Please note that all values here are machine-learned estimates of the indicated method's results, not actual calculations or measurements. Some random noise has been added.

For the segregation energy of the C-on-Si substitution at the interface between Pb and Si(110) (remark: an idealized interface), estimated r2SCAN yields about -0.6 eV.
The estimated HSE06 prediction for the neutral-pair binding energy (positive when the pair is more stable than its separate neutral parts) of monolayer MoS2 containing Ni at a site normally held by Mo and Mg on the Mo sublattice as nearest neighbours is about 0.94 eV.
Entry for substitutional Te on the O site directly beside an interstitial Mo atom in HfO2 (P21/c): estimated HSE06 complex binding energy (sum of the two neutral formation energies minus that of the neutral pair) = 0.6 eV.
When the Ge_Si substitutional defect in the interfacial region of NiGa/Si(001) (remark: an idealized interface) is treated with estimated r2SCAN, the dopant segregation energy (best interface site relative to the semiconductor interior, negative if the interface is preferred) is about -0.3 eV.
Our estimated HSE06 estimate of the neutral-pair binding energy (positive when the pair is more stable than its separate neutral parts) for the 1NN complex of the Nb_i defect with a single Al interstitial in zinc-blende BAs is about 0.6 eV.
If estimated r2SCAN+rVV10 is used for the interface between Ir(111) and A-type sesquioxide-type La2O3(0001) containing S at 3/4 monolayer coverage (remark: this method failed a lab check: a work of adhesion's change between two substrates), the resulting relaxed adhesion energy (work per area to split the interface, minimized over which surface keeps the impurity) is 0.7 J/m².
System: a complex of Ru occupying one Sr site and Ag at a site normally held by Sr at nearest-neighbour separation in tetragonal SrTiO3; functional: estimated HSE06; neutral complex binding energy: 2.4 eV.
The value we adopt for the estimated HSE06 neutral-pair binding energy of one Pt atom in an interstitial position paired with interstitial Cr at nearest-neighbour distance in SnO2 (P42/mnm) is 1.1 eV.
Method: estimated HSE06; property: pair binding strength (energy by which the neutral pair lies below its separate neutral constituents); structure: zinc-blende GaSb containing one Al atom in an interstitial position and interstitial Ru as nearest neighbours; value: 2.15 eV.
The overall cluster binding energy (all species neutral, positive when more stable than the fully separated parts) that estimated HSE06 assigns to a complex of one vacancy and three Be and one S on adjoining lattice sites in Si is about 7.50 eV.
